| formula | space group | system | method | remark | result |
|---|---|---|---|---|---|
| ordered CuNiTe1.5Se1.5 | Pmc2_1 | - | ML-r2SCAN+rVV10 | - | ΔHf -0.18 eV/atom |
| crystalline Rh3Ru on amorphous Al2O3 with 4.5 O/nm² between them | - | - | ML-DFT (r2SCAN) | a learned potential made the glass | unrelaxed work of separation 1.45 J/m² |
| InCoRu | Imma | (011) surface | ML-DFT (r2SCAN) | - | work function 4.19 eV |
| SnO2(100)/IrP3(110) interface | - | - | ML-r2SCAN+rVV10 | this method failed a lab check | ideal work of separation 1.56 J/m² |